| crystal | method | remark | eWF [eV] |
|---|---|---|---|
| crystalline FeN/a-ZrO₂ | ML-r2SCAN | a learned potential made the glass; this method failed a lab check | 4.20 |